Estimated by a model fitted to DFT

ML-predicted r2SCAN+rVV10 predicts that a film of Fm-3m LaMg3(100) on I222 Ag2BaSnSe4(001) (remark: this method failed a lab check: work of separation) has a work per unit area to separate the interface into two free surfaces of 2.1 J m⁻².
ML-predicted r2SCAN+rVV10 gives a film of R-3m RbLuS2(0001) on P-3m1 MgBr2(0001) a work per unit area to separate the interface into two free surfaces of 0.2 J m⁻².
ML-predicted r2SCAN+rVV10 predicts that a La(111)/orthorhombic perovskite-type LaScO3(010) stack (remark: this method failed a lab check: a work of adhesion's change between two substrates) has a reversible work per unit area to separate the interface into two free surfaces of 2.1 J m⁻².
ML-predicted r2SCAN+rVV10 gives Pm-3m MgPd(111) on P-3m1 Co2AlSi2(01-11) a work per unit area to separate the interface into two free surfaces of 2.8 J m⁻².